Estimated by a model fitted to DFT

Q: What does ML-estimated HSE06 give for a pair made of boron incorporated on the aluminum sublattice and silicon incorporated on the aluminum sublattice in theta-aluminium oxide?
A: The pair binding energy for neutral defects (isolated defects minus complex) is 0.35 eV.

Task: estimate the estimated HSE06 result for a pair made of tin incorporated on the carbon sublattice and a potassium interstitial defect in 4H-carborundum.
Answer: pair binding energy for Sn_C (q = 0) + K_i (q = +1) ⇌ (Sn_C-K_i) (q = +1) (isolated defects minus complex) 0.3 eV

Task: estimate the ML-estimated HSE06 result for a pair made of indium incorporated on the hafnium sublattice and a missing hafnium atom in monoclinic hafnium dioxide.
Answer: pair binding energy for In_Hf (q = 0) + V_Hf (q = +1) ⇌ (In_Hf-V_Hf) (q = +1) (isolated defects minus complex) 0.71 eV

Q: What does ML-predicted HSE06 give for a pair made of phosphorus incorporated on the gallium sublattice and the nitrogen self-interstitial in wurtzite gallium(III) nitride?
A: The pair binding energy for neutral defects (isolated defects minus complex) is 2.84 eV.